Machine-learning estimates, not calculations

ML-estimated r2SCAN+rVV10 gives Ta2Ni(110)/CaAgAs(10-10) (remark: this method failed a lab check: work of separation) a work of separation per unit area of 3.09 J/m2. ML-estimated r2SCAN+rVV10 predicts that body-centered cubic W(100)/Zr(10-11) has a work of separation per unit area of 5.68 J/m2. ML-estimated r2SCAN+rVV10 predicts that ZrTe2(0001)/Mo5Ge3(110) has a work of separation per unit area of 1.06 J/m2. ML-estimated r2SCAN+rVV10 gives a Pt3Sn(111) coating on wurtzite-type BeO(11−20) (remark: this method failed a lab check: a work of adhesion's change between two substrates) an interface separation energy of 0.58 J/m2. ML-estimated r2SCAN+rVV10 gives LiZnN(100)/monoclinic ZrO2(11-1) a work of separation per unit area of 1.01 J/m2. ML-estimated r2SCAN+rVV10 gives Cd(10-10)/ScAl3(110) a work of separation per unit area of 1.9 J/m2. ML-estimated r2SCAN+rVV10 predicts that a Ga(010) coating on orthorhombic perovskite-type CaTiO3(100) (remark: this method failed a lab check: a work of adhesion's change between two substrates) has an interface separation energy of 0.83 J/m2. ML-estimated r2SCAN+rVV10 predicts that MoP(0001)/SrMg2As2(0001) (remark: this method failed a lab check: work of separation) has a work of separation per unit area of 2.13 J/m2. ML-estimated r2SCAN+rVV10 predicts that Hf5Te4(110)/Nb(110) has a work of separation per unit area of 2.32 J/m2. ML-estimated r2SCAN+rVV10 gives NiSi2(111)/YB2(10-11) a work of separation per unit area of 2.28 J/m2. ML-estimated r2SCAN+rVV10 gives Bi2S3(100)/PbF2(111) a work of separation per unit area of 0.35 J/m2. ML-estimated r2SCAN+rVV10 gives Au(100)/SrO(100) (remark: this method failed a lab check: work of separation) a work of separation per unit area of 0.9 J/m2.